# Predictions of a model fitted to DFT for materials that may not exist (not calculations)

We ran ML-DFT (r2SCAN) on CuSc2S3Ir(010) surface (Cm) and found that its ionization energy is 4.54 eV.
When the (012) surface of SrZrNiSb3 (Pm) is calculated with ML-DFT (r2SCAN), the work function φ is 4.05 eV.
We ran ML-DFT (r2SCAN) on Ba2Sr4Ca (C2/m) and found that its predicted E_g is 0.00 eV.
We ran ML-DFT (r2SCAN) on a neutral Se vacancy in TePtSe2 (P21/c) (Se-rich) and found that its energy of formation is 1.62 eV.
When W2Mn2LaSr3O12 (C2/m) is calculated with ML-r2SCAN+U, the predicted E_g is 1.00 eV.
When GaZnSr2N (P21/m) is calculated with ML-DFT (r2SCAN), the predicted E_g is 0.00 eV.
We ran ML-DFT (r2SCAN) on K2SnSe2O8 (R-3m) and found that its formation enthalpy is -1.28 eV atom⁻¹.
When a neutral Al vacancy in MgAl2Cu2SnPd2 (I4/mmm) (Al-rich) is calculated with ML-DFT (PBEsol), the energy of formation is 1.09 eV.
When Vac_Br in yttrium tribromide (Pnma) is calculated with ML-DD-RSH-CAM (remark: further charges may be stable), the (0/-) acceptor level above the valence band is 5.05 eV.
We ran ML-r2SCAN+rVV10 with HSE06 band edges on a film of Pa-3 PtAs2 (110) on Fm-3m PbSe (110) and found that its barrier height for holes going from the film to the substrate is -0.05 eV.
When Hf and Ir on each other's sites in MgHfIr2 (P4/mmm) (charge: 0) is calculated with ML-DFT (r2SCAN), the site-exchange energy for two neighboring atoms is 4.13 eV.
We ran ML-DFT (r2SCAN) on ZrGa on ZnS(001) and found that its interfacial energy per unit area (γ_int) is -0.46 J/m².